1. MgHg2Se2S in Cmc21: ML-r²SCAN bulk modulus 52 GPa
2. Pd(111) deposited on HfO2(101) (tetragonal zirconia structure): ML-r2SCAN+rVV10 with HSE06 band edges electron barrier 3.03 eV
3. P63/mmc PdTe(0001) on Cmc21 Al4CO4(010): ML-r2SCAN+rVV10 with HSE06 band edges (remark: this method failed a lab check) electron barrier 2.27 eV
4. tetragonal TiSb2(110) on TiO2(100) [P42/mnm]: ML-r2SCAN+rVV10 with HSE06 band edges (remark: this method failed a lab check) electron barrier 0.43 eV